Machine-learning estimates, not calculations

Formula  Method  Work of separation (WoS) [J/m2]
Pnma LaGaO3(001) on Pmc21 AlGaN2(100) [wurtzite (11-20)]  ML-estimated r2SCAN+rVV10  2.29